Be₂Zn₂Si₃Te₂₅N₁₂ in P2, No. 3 / ML-r2SCAN+rVV10 and r2SCAN / highest longitudinal-optic (LO) polar mode frequency 1252 cm⁻¹
KLi₂CuO₂ in Pnnm, No. 58 / ML-r2SCAN / Froehlich coupling parameter of the electron polaron 3.9
YCuS2 in P212121 / ML-r2SCAN / total infrared intensity 1787 km/mol
rhodium(001) in contact with palladium silicide (101̄1) / ML-r2SCAN+rVV10 (remark: this method failed a lab check) / Young–Dupré contact angle 77 degrees
Li₆Mg₃As₄S₁₂ in R3, No. 146 / ML-r2SCAN+rVV10 / predicted min. direct gap 2.51 eV
Mg2Hg2(SO3)Cl4 in P21/m / ML-r2SCAN shifted to the HSE06 gap / ν_d 21.4
ZrSiRu2O8 in P-3m1 / ML-r2SCAN / electron mass parallel to the c-axis 6.7 mₑ
YbSnAl₄ in P6̄m2, No. 187 / ML-r2SCAN / average interband ε₂ between 800 and 2500 nm 70.8
P₄Al₁₁ in P4₂/nmc, No. 137 / ML-r2SCAN / ω_p,max 4.71 eV
Y₂Pt₃ZnAl₄ in C2/m, No. 12 / ML-r2SCAN / ΔE_f with SOC -1.01 eV atom⁻¹
MgGeAs₂ in I4̄2d, No. 122, Sn substitutional on Mg (SnMg), in the growth that favours it most / ML-r2SCAN+rVV10 with HSE06 band edges (remark: further charges may be stable) / defect formation energy ΔH_D,q (q = -1, E_F = E_V) 3.45 eV
P42/mnm V8N(100) on R-3m Ba2NF(0001) / ML-r2SCAN+rVV10 / interface dipole potential step ΔV 2.27 eV